Machine-learning estimates, not calculations

Q: What does ML-predicted r2SCAN+rVV10 give for Hf2N2S(0001) deposited on BaZrN2(001)?
A: The work of interfacial separation is 0.82 J m-2.

Task: estimate the ML-predicted r2SCAN+rVV10 result for Cmcm CaSO4(100) on I41/amd LuPO4(100).
Answer: work of interfacial separation 1.28 J m-2

Task: estimate the ML-predicted r2SCAN+rVV10 result for Ccce AuSn4(001) on Im-3m W(111).
Answer: work of interfacial separation 3.15 J m-2

Q: What does ML-predicted r2SCAN+rVV10 give for Pnma GeSe(100) on R-3m CdCN2(11-20)?
A: The work of interfacial separation is 0.45 J m-2.

Q: What does ML-predicted r2SCAN+rVV10 give for Sr4As2O(101) deposited on Na2Se(111)?
A: The work of interfacial separation is 0.63 J m-2.

Q: What does ML-predicted r2SCAN+rVV10 give for P63mc CdSe(11-20) on Pna21 MgSiN2(010)?
A: The work of interfacial separation is 0.94 J m-2.

Task: estimate the ML-predicted r2SCAN+rVV10 result for P63/mmc V2AlC(0001) on Pm-3m NiAl(110).
Answer: work of interfacial separation 4.48 J m-2

Task: estimate the ML-predicted r2SCAN+rVV10 result for TiSi2(111) [Fddd] deposited on ε-GaSe(0001) (remark: this method failed a lab check: work of separation).
Answer: work of interfacial separation 0.29 J m-2

Task: estimate the ML-predicted r2SCAN+rVV10 result for LuRh2(110) deposited on Sr(0001).
Answer: work of interfacial separation 2.57 J m-2

Q: What does ML-predicted r2SCAN+rVV10 give for TaB(010) deposited on Er(0001)?
A: The work of interfacial separation is 4.14 J m-2.

Task: estimate the ML-predicted r2SCAN+rVV10 result for Pm-3m PrCd(100) on Fm-3m HoS(100).
Answer: work of interfacial separation 1.68 J m-2

Task: estimate the ML-predicted r2SCAN+rVV10 result for Ti2GaC(0001) deposited on NbRh3(100).
Answer: work of interfacial separation 5.7 J m-2

Task: estimate the ML-predicted r2SCAN+rVV10 result for BaGeF6(01-12) deposited on YN(100).
Answer: work of interfacial separation 0.71 J m-2

Q: What does ML-predicted r2SCAN+rVV10 give for CuAu3(110) deposited on PtCoO2(01-12)?
A: The work of interfacial separation is 1.73 J m-2.

Q: What does ML-predicted r2SCAN+rVV10 give for Ti3AlC2(0001) deposited on YCrO3(110) (remark: this method failed a lab check: work of separation)?
A: The work of interfacial separation is 3.42 J m-2.

Q: What does ML-predicted r2SCAN+rVV10 give for Imm2 Cu2GeTe3(010) on Ibam SiSe2(110) (remark: this method failed a lab check: work of separation)?
A: The work of interfacial separation is 0.25 J m-2.